{"compound": "zircon-type NbBO₄ (100)/monoclinic V₂O₅ (001) heterointerface", "method": "ML-r²SCAN+rVV10 with HSE06 band edges", "valence offset (film less substrate) [eV]": 1.46}
{"compound": "cubic SrF₂ (110)/monoclinic Nb₂O₅ (100) heterointerface", "method": "ML-r²SCAN+rVV10 with HSE06 band edges", "valence offset (film less substrate) [eV]": -1.81}
{"compound": "P-3m1 CaO2H2(0001) on P-4m2 InGaP2(100) [zincblende (110)]", "method": "ML-r²SCAN+rVV10 with HSE06 band edges", "valence offset (film less substrate) [eV]": -1.42}
{"compound": "tetragonal ZrO₂ (001)/rhombohedral TiNb₃O₆ (11-20) heterointerface", "method": "ML-r²SCAN+rVV10 with HSE06 band edges", "valence offset (film less substrate) [eV]": -3.32}
{"compound": "cubic SrO (100)/cubic ZnGa₂O₄ (100) heterointerface", "method": "ML-r²SCAN+rVV10 with HSE06 band edges", "valence offset (film less substrate) [eV]": 1.61}
{"compound": "ferroelectric orthorhombic HfO₂ (100)/tetragonal CuGaSe₂ (101) heterointerface", "method": "ML-r²SCAN+rVV10 with HSE06 band edges", "valence offset (film less substrate) [eV]": -3.47}
{"compound": "hexagonal GaS (0001)/cubic LiCl (100) heterointerface", "method": "ML-r²SCAN+rVV10 with HSE06 band edges", "valence offset (film less substrate) [eV]": 1.86}
{"compound": "F-43m AlP(100) on Pm-3m CsPbCl3(100)", "method": "ML-r²SCAN+rVV10 with HSE06 band edges", "valence offset (film less substrate) [eV]": -0.46}
{"compound": "monoclinic Ca₃V₂O₈ (100)/TiSi2-type RuAl₂ (111) heterointerface", "method": "ML-r²SCAN+rVV10 with HSE06 band edges", "valence offset (film less substrate) [eV]": -4.65}
{"compound": "cubic InSb (100)/cubic Si (100) heterointerface", "method": "ML-r²SCAN+rVV10 with HSE06 band edges", "valence offset (film less substrate) [eV]": 0.32}
{"compound": "orthorhombic Cs₂S₃ (110)/hexagonal WSe₂ (0001) heterointerface, fit 2", "method": "ML-r²SCAN+rVV10 with HSE06 band edges", "valence offset (film less substrate) [eV]": 0.53}
{"compound": "orthorhombic BaMgF₄ (010)/monoclinic Lu₂SiO₅ (10-1) heterointerface", "method": "ML-r²SCAN+rVV10 with HSE06 band edges", "valence offset (film less substrate) [eV]": -2.77}